Values estimated by a neural network for real and hypothetical materials (not calculations).

the (11̄0) ZnGeF₄ surface (space group P1̄, triclinic) (from the bulk band edges) was studied in ML-r2SCAN+U, where its E_vac − E_VBM equals 7.19 eV.